Predictions of a model fitted to DFT for real and hypothetical materials

Compound & Space group & Theory & Remark & Result \\
\hline
In₀.₂₅Ga₀.₇₅As₀.₃₁₂₅Sb₀.₆₈₇₅/Al₀.₈₁₂₅Ga₀.₁₈₇₅As₀.₅Sb₀.₅ interface on InP(001) & - & ML-HSE06+SOC & this method failed a lab check & CBO (Al₀.₈₁₂₅Ga₀.₁₈₇₅As₀.₅Sb₀.₅ relative to In₀.₂₅Ga₀.₇₅As₀.₃₁₂₅Sb₀.₆₈₇₅) 0.45 eV \\
amorphous (MgO)₀.₈₅₁(Y₂O₃)₀.₀₈₃(SiO₂)₀.₀₄₄(Sc₂O₃)₀.₀₂₂ & - & ML-r2SCAN & a learned potential made the glass & predicted bandgap with tail states 3.62 eV \\
KYS₂ (0001) [R-3m] on RbErO₂ (0001) [R-3m] & - & ML-r2SCAN+rVV10 with HSE06 band edges & 4f levels left out & VBO (KYS₂ relative to RbErO₂) 0.50 eV \\
MnTa₃P₆O₂₄ & P1 & ML-r2SCAN+U & - & hole mass 14.3 mₑ \\